Estimated by a model fitted to DFT

formula	space group	case	functional	result
4H-SiC	P63mc	complex of Ge on the Si site and Ru replacing a C atom	estimated HSE06	binding energy for Ge_Si(0) + Ru_C(0) → Ge_Si–Ru_C(0) 0.19 eV
beta-Si3N4	-	single Sr atom replacing Si immediately neighbouring Al at a site normally held by Si	estimated HSE06	pair binding energy (Al_Si(-1) + Sr_Si(+1) → Al_Si–Sr_Si(0)) 0.86 eV
polar orthorhombic HfO2	-	vacancy of Hf next to interstitial Ni	ML-estimated HSE06	binding energy of the -4 complex 1.62 eV
Hf0.5Zr0.5O2 in hafnia's polar orthorhombic form, with Hf and Zr in alternate (001) planes	-	Al on Zr's site next to interstitial Mn	ML-HSE06	neutral binding energy 3.54 eV
Cu2O	Pn-3m	Na_Cu substitutional defect in the first coordination shell of an interstitial H atom	ML-predicted HSE06	neutral complex dissociation energy 0.19 eV
α-quartz SiO2	-	Te on O's site next to interstitial K	ML-predicted HSE06	fixed-charge binding energy for Te_O(0) + K_i(+1) → Te_O–K_i(+1) 0.36 eV
zinc-blende BAs	-	As at a site normally held by B immediately neighbouring an interstitial N atom	ML-estimated HSE06	binding energy (positive if they attract) (between neutral defects) 1.55 eV
zinc-blende InP	-	N at a P site paired with substitutional Na on the In sublattice	surrogate HSE06	binding energy in the neutral charge state 0.71 eV
diamond cubic silicon	Fd-3m	vanadium interstitial defect adjacent to a substitutional Ag impurity	estimated HSE06 hybrid DFT	association energy (Ag_Si^× + vanadium_i^•• ⇌ (Ag_Si-vanadium_i)^••, isolated defects minus complex) 1.06 eV
wurtzite AlN	-	complex of C at an Al site and K substituting for Al	ML-estimated HSE06	charge-neutral pair binding energy 4.59 eV
diamond-cubic Ge	Fd-3m	complex of oxygen replacing a germanium atom and a Cl_i interstitial	surrogate HSE06	binding energy (positive if they attract) (O_Ge(-1) + Cl_i(0) → O_Ge–Cl_i(-1)) 2.23 eV
BN	F-43m	complex of Cu in place of one B atom and a vacant B site	ML-estimated HSE06	energy released by the reaction Cu_B(-1) + v_B(-2) → Cu_B–v_B(-3) 0.28 eV
2H-WSe2	-	1NN complex of In at a site normally held by W with the Zr_W substitutional defect	estimated HSE06	binding energy (positive if they attract) (In_W(-1) + Zr_W(0) → In_W–Zr_W(-1)) 0.17 eV
cubic Sc2O3	Ia-3	Al_Sc-Mn_Sc pair	surrogate HSE06	charge-conserving binding energy for Al_Sc(0) + Mn_Sc(-1) → Al_Sc–Mn_Sc(-1) 0.14 eV
wurtzite GaN	P63mc	one Nb atom in place of a host Ga atom next to C at a site normally held by Ga	estimated HSE06	binding energy of the complex formed via C_Ga(+1) + Nb_Ga(0) + e⁻ → C_Ga–Nb_Ga(0) 1.01 eV
zinc-blende GaAs	F-43m	first-neighbour pair formed by one F atom in place of a host As atom and B on the Ga sublattice	ML-predicted HSE06	binding energy (positive if they attract) (Fermi level at mid-gap) 0.35 eV
bixbyite In2O3	Ia-3	Ca on In's site next to Cd on In's site	surrogate HSE06	pair binding energy at total charge 0 0.8 eV
crystalline InGaZnO4, with Ga and Zn ordered in rows	-	B on In's site next to interstitial In	surrogate HSE06	energy released by the reaction B_In(0) + In_i(+3) → B_In–In_i(+3) 2.31 eV
monoclinic ZrO2	-	Zn on Zr's site next to interstitial C	ML-predicted HSE06	pair binding energy at total charge -2 1.01 eV
sapphire (Al2O3)	-	substitutional Sn on the Al site as a nearest neighbour of Ti substituting for Al	estimated HSE06	binding energy of the complex formed via Sn_Al(+1) + Ti_Al(+1) → Sn_Al–Ti_Al(+2) -0.4 eV
rutile SnO2	P42/mnm	Mg at a site normally held by Sn and one Ta atom in place of a host Sn atom side by side	surrogate HSE06	Fermi-level-dependent binding energy at the valence band's top 0.12 eV
argutite (GeO2)	-	nitrogen on the oxygen site beside substitutional beryllium on the germanium sublattice	ML-predicted HSE06	pair binding energy (Be_Ge(+1) + N_O(0) → Be_Ge–N_O(+1)) 2.63 eV